Estimates for ideal, clean interfaces

ML-r²SCAN+rVV10 predicts that the lanthanum aluminate (11−20)/CuAu (101) interface (remark: this method failed a lab check: a work of adhesion's change between two substrates) has a work of separation of 1.16 J m⁻². ML-r²SCAN+rVV10 gives the SrSi<sub>6</sub>N<sub>8</sub> (100) [Imm2]/thorium silicate (110) [I4<sub>1</sub>/amd] interface a work of separation of 1.82 J m⁻². ML-r²SCAN+rVV10 predicts that the molybdenum disulfide (0001) [R3m]/scandium oxysulfide (0001) [P6<sub>3</sub>/mmc] interface has a work of separation of 0.3 J m⁻². ML-r²SCAN+rVV10 predicts that Fm-3m DyH2(110) on C2/c Cu6Sn5(100) has a work of separation of 1.56 J m⁻². ML-r²SCAN+rVV10 gives the actinium (100) [Fm-3m]/titanium disilicide (021) [Cmcm] interface a work of separation of 2.41 J m⁻². ML-r²SCAN+rVV10 predicts that Pnma IrGe(011) on P-3m1 Ti2O(01-11) has a work of separation of 3.29 J m⁻². ML-r²SCAN+rVV10 predicts that the Cu<sub>2</sub>HgSiS<sub>4</sub> (110) [Pmn2<sub>1</sub>]/lutetium orthovanadate (110) [I4<sub>1</sub>/amd] interface has a work of separation of 0.47 J m⁻². ML-r²SCAN+rVV10 gives the cobalt disilicide (110) [Fm-3m]/silver(III) oxide (110) [Fdd2] interface (remark: this method failed a lab check: work of separation) a work of separation of 4.91 J m⁻². ML-r²SCAN+rVV10 gives P-6m2 TaN(10-10) on P-4m2 HgCdTe2(001) [zincblende (100)] (remark: this method failed a lab check: work of separation) a work of separation of 0.38 J m⁻². ML-r²SCAN+rVV10 predicts that the scandium diboride (10-11) [P6/mmm]/zirconium disilicide (001) [Cmcm] interface has a work of separation of 2.85 J m⁻². ML-r²SCAN+rVV10 gives P63/mmc Ti2AlN(0001) on Pm-3n Nb3Au(110) a work of separation of 4.51 J m⁻². ML-r²SCAN+rVV10 predicts that the Ag<sub>2</sub>SiS<sub>3</sub> (10-1) [P2<sub>1</sub>/c]/lanthanum oxide (0001) [P-3m1] interface has a work of separation of 0.49 J m⁻². ML-r²SCAN+rVV10 predicts that the Ni<sub>3</sub>Ge (111) [Pm-3m]/selenium dioxide (100) [P4<sub>2</sub>/mbc] interface (remark: this method failed a lab check: work of separation) has a work of separation of 0.67 J m⁻². ML-r²SCAN+rVV10 predicts that the HfIr<sub>3</sub> (111) [Pm-3m]/arsenic (0001) [R-3m] interface has a work of separation of 2.38 J m⁻². ML-r²SCAN+rVV10 predicts that the copper(I) chloride (111)A [F-43m]/sodium oxide (111) [Fm-3m] interface has a work of separation of 0.32 J m⁻². ML-r²SCAN+rVV10 predicts that the Mo<sub>3</sub>Ge (110) [Pm-3n]/PdCoO<sub>2</sub> (01-12) [R-3m] interface has a work of separation of 3.2 J m⁻².